Surrogate-model predictions

Task: estimate the ML-r²SCAN+rVV10 result for C2/m BaBiO3(111) on F-43m TbNiSb(110).
Answer: work of separation W_sep 3 J m-2

Q: What does ML-r²SCAN+rVV10 give for Fm-3m Ag(110) on Imm2 Cu2GeTe3(010)?
A: The work of separation W_sep is 1 J m-2.

Q: What does ML-r²SCAN+rVV10 give for monoclinic In2Ge2O7(010) on top of cubic RbBr(100)?
A: The work of separation W_sep is 0.7 J m-2.

Q: What does ML-r²SCAN+rVV10 give for orthorhombic AlInN2(010) [wurtzite (10-10)] on top of orthorhombic Bi2GeO5(100)?
A: The work of separation W_sep is 1.5 J m-2.

Q: What does ML-r²SCAN+rVV10 give for hexagonal WS2(0001) on top of tetragonal PrOCl(001)?
A: The work of separation W_sep is 0.2 J m-2.

Q: What does ML-r²SCAN+rVV10 give for pyrite CuS2(100) on top of hexagonal Ti(10-10)?
A: The work of separation W_sep is 5.7 J m-2.

Task: estimate the ML-r²SCAN+rVV10 result for tetragonal Cr5B3(101) on top of cubic perovskite SrMnO3(100) (remark: this method failed a lab check: work of separation).
Answer: work of separation W_sep 3.9 J m-2

Q: What does ML-r²SCAN+rVV10 give for fcc Cu(111) on top of cubic TmAu(110)?
A: The work of separation W_sep is 2.8 J m-2.